At the ML-r²SCAN+rVV10 level, Br4Cl2Cs2Hf (I4/mmm) shows an electron mass (in the ab plane) of 1.68 m_e.
According to ML-DFT-r2SCAN, Ag2F6RbRh (R-3) has an electron mass (in the ab plane) of 0.70 m_e.
According to ML-DFT-r2SCAN, Tl2Sr(GeTe4)2 (R-3m) has an electron mass (in the ab plane) of 0.33 m_e.
At the ML-r²SCAN+rVV10 level, HfRb3S8Y3 (R-3m) shows an electron mass (in the ab plane) of 0.54 m_e.
According to ML-DFT-r2SCAN, ClI4P5Sr10 (R-3m) has an electron mass (in the ab plane) of 0.53 m_e.
At the ML-r²SCAN+rVV10 level, CaGeSe2 (P4/mmm) shows an electron mass (in the ab plane) of 0.118 m_e.
At the ML-DFT-r2SCAN level, Sr2VScO6 (I4/m) shows an electron mass (in the ab plane) of 1.02 m_e.
At the ML-r²SCAN+rVV10 level, Mn2HTeBr (I4mm) shows an electron mass (in the ab plane) of 1.68 m_e.
At the ML-DFT-r2SCAN level, C3In2N6 (R-3c) shows an electron mass (in the ab plane) of 1.04 m_e.
At the ML-r²SCAN+rVV10 level, Cl12CsFrGaInSn2 (P312) shows an electron mass (in the ab plane) of 1.49 m_e.
At the ML-DFT-r2SCAN level, KO10Sr2Ta3 (P4/mmm) shows an electron mass (in the ab plane) of 0.31 m_e.
At the ML-DFT-r2SCAN level, Ga5La3O19Sc2Zr2 (P4/nmm) shows an electron mass (in the ab plane) of 0.70 m_e.
At the ML-r²SCAN+rVV10 level, Tm2SnAt2 (R-3m) shows an electron mass (in the ab plane) of 0.272 m_e.
According to ML-r²SCAN+rVV10, Rb2HfBrCl5 (I4mm) has an electron mass (in the ab plane) of 1.73 m_e.
According to ML-r²SCAN+rVV10, I4InLi (I-4) has an electron mass (in the ab plane) of 0.89 m_e.
According to ML-r²SCAN+rVV10, Li4OBr2 (I4/mmm) has an electron mass (in the ab plane) of 0.43 m_e.
According to ML-r²SCAN+rVV10, OP2Ra2Sr2 (P-4m2) has an electron mass (in the ab plane) of 0.221 m_e.
At the ML-r²SCAN+U level, Fe5LaMoNbO12 (P-31c) shows an electron mass (in the ab plane) of 4.7 m_e.
At the ML-DFT-r2SCAN level, KNO3 (R3c) shows an electron mass (in the ab plane) of 2.68 m_e.
According to ML-r²SCAN+rVV10, AuCa2Cl12Cs2Rb3 (I4/mmm) has an electron mass (in the ab plane) of 4.3 m_e.
According to ML-DFT-r2SCAN, CaFH2Rb (P4/mmm) has an electron mass (in the ab plane) of 0.55 m_e.
At the ML-DFT-r2SCAN level, Ag3F6Li3O6W2 (R-3) shows an electron mass (in the ab plane) of 2.14 m_e.
At the ML-r²SCAN+rVV10 level, Ba3Sr3As4P2 (P-62m) shows an electron mass (in the ab plane) of 1.13 m_e.
At the ML-r²SCAN+rVV10 level, InKS2 (I4/mcm) shows an electron mass (in the ab plane) of 0.39 m_e.
At the ML-DFT-r2SCAN level, HfLa2N2O2 (I4/mmm) shows an electron mass (in the ab plane) of 0.266 m_e.
According to ML-r²SCAN+rVV10, Bi3Mg3Sc (P63/m) has an electron mass (in the ab plane) of 1.15 m_e.
According to ML-r²SCAN+U, O8P2ThTl (P-3m1) has an electron mass (in the ab plane) of 0.98 m_e.
At the ML-DFT-r2SCAN level, AlCl7Er7FS7 (P4/nmm) shows an electron mass (in the ab plane) of 0.74 m_e.
According to ML-r²SCAN+U, F6NbNi (R-3) has an electron mass (in the ab plane) of 20.4 m_e.
At the ML-r²SCAN+rVV10 level, K2MgSnTe4 (I-42m) shows an electron mass (in the ab plane) of 0.39 m_e.
According to ML-r²SCAN+U, SrSiV2O8 (P-3) has an electron mass (in the ab plane) of 4.6 m_e.
According to ML-DFT-r2SCAN, LuNb3O13Pb4 (R3m) has an electron mass (in the ab plane) of 0.62 m_e.